These calculated values have been blurred a little, so none is exact

Formula	System	Method	Remark	Result
β-Ga2O3	In_Ga-V_Ga complex	approximate HSE06	In_Ga–v_Ga can rearrange into a lower defect	location of ε(-1/-2) above the valence band edge 2.25 eV
monoclinic HfO2	Nb_Hf–V_Hf pair, q = -3	approximate HSE06	-	migration enthalpy (along [0 0 1]) 3.64 eV
monoclinic ZrO2	Si replacing a Zr atom paired with substitutional Si on the Zr sublattice	approximate HSE06	some electrons of Si_Zr–Si_Zr(-2) may be the host's own	pair binding energy at total charge -2 0.95 eV
α-Al2O3	complex of Ge at an Al site and substitutional La on the Al sublattice	approximate HSE06	-	defect-pair binding energy for Ge_Al(+1) + La_Al(+2) → Ge_Al–La_Al(+3) 0.16 eV